# Surrogate-model predictions for materials that may not exist

[an ML model of a dielectric-dependent hybrid + spin-orbit coupling] β-AlInxGa1−xO3 (x = 0.5)/β-(InxGa1−x)2O3 (x = 0.25) heterojunction, coherently strained to (010)-oriented β-Al0.5Sc1.5O3 (remark: this method failed a lab check): hole barrier from the first layer into the second = -0.08 eV
[ML-r2SCAN+rVV10] LaAlO3(10−14) with a Sb(0001) overlayer (remark: this method failed a lab check): work of separation = 0.39 J/m²